ML-DFT (r2SCAN) predicts that La2CoFeSn4 (space group No. 38) has a smallest principal plasma frequency of 1.37 eV.

ML-DFT (r2SCAN) predicts that Zr2Ta4Zn3O3 (space group C2/c) has a smallest principal plasma frequency of 1.73 eV.